Estimates, from a fitted model

For each compound: ML-estimated modulus of rigidity [GPa]; ML-estimated formation enthalpy per atom [eV/atom]; ML-estimated Debye temperature Θ_D [kelvin]; ML-estimated volume per atom [Å³/atom]
Ga₁.₂₅B₀.₇₅O₃ is 84, -2.4, 640, 9.31
Zn2O is 25.4, -1.0, 290, 14.00
Cd0.05Hg0.95Se is 14.8, -0.25, 150, 28.1
FeCoSn is 53, -0.04, 320, 14.91
Ga₂BiAs₃ is 30.0, -0.23, 240, 24.2
Ba₂.₈₅Ca₀.₁₅YB₃O₉ is 39.4, -3.3, 390, 14.02
Ba1.8Sr1.2VO4.8 is 44.3, -3.0, 340, 16.12
CaCl₂·H₂O is 15.5, -1.9, 310, 15.85
Zr₂Al₀.₆₃Bi₀.₃₇C is 89, -0.8, 440, 17.49
ZrNb8 (I4/mmm) is 31.7, -0.04, 250, 18.59
rhodium bromide (RhBr₃) is 13.4, -0.59, 160, 25.5
CrNiAg is 53, 0.11, 320, 13.84
RbGa is 6.8, -0.17, 150, 38.3
ZrMoIr is 83, -0.52, 310, 17.09
Mn₀.₉₈Mg₀.₀₁Ca₀.₀₁C₀.₈Se₀.₂O₃ is 37.9, -1.8, 450, 11.36
B2Pt is 97, -0.08, 400, 9.63